compound & space group & method & logarithmic volume derivative of the magnetic moment \\
\hline
GeIrB4 & P6/mmm, no. 191 & ML-r²SCAN & 1.9 \\